Output of a DFT surrogate for known or invented materials.

## CrSr2O3 (Immm, orthorhombic)
ML-r2SCAN meta-GGA results
heat of formation: -2.7 eV/atom

## a-Al0.75Ta0.25O1.75
ML-r2SCAN with HSE06's shift results
remark: a learned potential made the glass; this method failed a lab check
estimated band gap energy by the Tauc method: 5.0 eV

## Cs3PbCa2Cl9 (P-3m1)
ML-r2SCAN+U+rVV10 results
effective mass of electrons: 1.1 mₑ

## AgCaP (P63/mmc, hexagonal)
ML-DD-r2SCANH with spin-orbit coupling results
estimated band gap: 0.8 eV

## amorphous La0.7Y0.3S1.5 on GaAs
ML-r2SCAN with hybrid band edges results
remark: a learned potential made the glass; this method failed a lab check
band offset CBM(La0.7Y0.3S1.5) − CBM(GaAs): 1.2 eV

## Ge(001)–CaPb3 interface
ML-r2SCAN with HSE06 band edges results
remark: this method failed a lab check
n-type SBH: 0.3 eV

## LaKSe2 (R-3m, rhombohedral)
ML-r2SCAN meta-GGA results
modulus of rigidity (G): 21 GPa

## VInZn2O6 (C2/c, monoclinic)
ML-r2SCAN meta-GGA results
isotopically pure average lattice thermal conductivity at room temperature (r2SCAN, BTE): 5 W/m·K

## BaSr2CaS4 (Amm2)
ML-r2SCAN+rVV10 results
estimated band gap: 2.6 eV

## Cr2O3(01-12) (R-3c)/KHoS2(10-11) (R-3m)
ML-r2SCAN+rVV10 with HSE06 band edges results
remark: 4f levels left out
band offset VBM(Cr2O3) − VBM(KHoS2): -1.0 eV

## ZrSrSb2 (P-3m1, trigonal)
ML-r2SCAN meta-GGA results
modulus of rigidity (G): 33 GPa

## manganese(II) borohydride (P-4n2, tetragonal)
ML-r2SCAN and HSE06 results
ion-clamped dielectric constant: 2.9

## V3Mg7Hf2Ba4O20 (F-43m, cubic)
ML-HSE06 hybrid DFT results
ion-clamped dielectric constant: 4.1

## Ge/GaP0.625Sb0.375 on GaAs(001)
ML-HSE06+SOC results
remark: this method failed a lab check
band offset VBM(Ge) − VBM(GaP0.625Sb0.375): 0.3 eV

## CuCoZr4 (P4/mcc, tetragonal)
ML-r2SCAN meta-GGA results
bulk modulus: 116 GPa

## Pd (Fm-3m), (331) surface
ML-BEEF-vdW, on RPBE's structures results
O adsorption energy (BEEF-vdW): 1.2 eV